Estimated by a model fitted to DFT

estimated r²SCAN predicts that the Hf–vacancy pair moving on the Al sublattice in AlN (aluminium nitride) (#186) (wurtzite, charge state -2) has a migration barrier of 2.75 eV.
estimated r²SCAN gives Ti diffusing interstitially in Ge (germanium) (#227) (diamond-cubic, charge state 0) a migration barrier of 1.2 eV.
ML-predicted r²SCAN predicts that Fe migration by the interstitial mechanism in TiO2 (P42/mnm) (rutile, charge +3) has a migration barrier of 1.19 eV.
ML-r²SCAN predicts that W diffusing interstitially in ZnTe (zinc telluride) (#216) (zinc-blende, charge state 0) has a migration barrier of 1.07 eV.